Neither calculated nor measured, every value below is a machine-learned model's estimate of what the named method would find. Some random noise has been added.

Going by ML-DFT-r2SCAN, the dopant segregation energy (best interface site relative to the semiconductor interior, negative if the interface is preferred) for the Au_i defect where Mo (bcc) meets SiGe(001) (remark: an idealized interface) should be -2.7 eV.
For the Ta₂Si/Si(001) interface with the Au_i defect (remark: an idealized interface), we find the ML-DFT-r2SCAN interface segregation energy (referenced to the dopant inside the semiconductor, negative if the best interface site attracts it) to be -2.2 eV.
Estimated binding energy Eb (neutral pair from neutral constituents, energy released on pairing) for the complex formed by Ge-site Se and a Sc interstitial defect in zinc-blende Si0.5Ge0.5 (F-43m, an ordered alloy) (ML-DFT-HSE06): 1.09 eV.
Density functional theory with ML-DFT-HSE06 puts the binding energy (energy released when two neutral defects form a neutral pair) for a defect pair in WSe₂ monolayer with an adsorbed Na atom next to an adsorbed Ni atom at about 1.2 eV.
